* La5Sn4Ga (P4/mmm): ML-r²SCAN shear modulus of elasticity 24 GPa
* Sr6ScAl2Bi12Rh15 (I4/mmm): ML-r²SCAN shear modulus of elasticity 32 GPa
* Ir2Sb5As (C2/m), (40-1) surface: ML-r²SCAN surface energy σ 1.0 J m-2
* As4Sb2S9 (C2/c), (11-2) surface: an ML model of the study of adsorption in HSE06+D4 (starting from r²SCAN+rVV10's structures) E_ads of CO (HSE06+D4) -0.2 eV
* Ba3ZnTiWO9 (P4/mmm): ML-r²SCAN hole eff. mass 1.3 m0
* 4H-SiC covered by Hf0.7Ce0.3O2: ML-r²SCAN with hybrid band edges (remark: a learned potential made the glass; this method failed a lab check) electron barrier height 0.2 eV
* non-crystalline Si21.4Ta11O62.2N5.4: ML-r²SCAN (remark: a learned potential made the glass) estimated band gap including tail states 3.1 eV
* chalcopyrite AgGaTe2, 300 K: ML-r²SCAN+rVV10 isotope-pure lattice thermal conductivity (LTC) 1.6 W/(m·K)
* a-AlGaC (atomic ratio Al:Ga:C = 60:2:38, 2.369 g/cc): ML-r²SCAN+rVV10 (remark: a learned potential made the glass) per-atom formation energy 0.1 eV per atom
* amorphous Al41Mg30Si29 oxide: ML-r²SCAN (remark: a learned potential made the glass) estimated band gap including tail states 4.1 eV
* Cu3Al2CrO6 (C2/m): ML-r²SCAN+U average electron effective mass 1.4 m0
* WNi6Pd (P4/mmm): ML-r²SCAN Drude plasma frequency 3.0 eV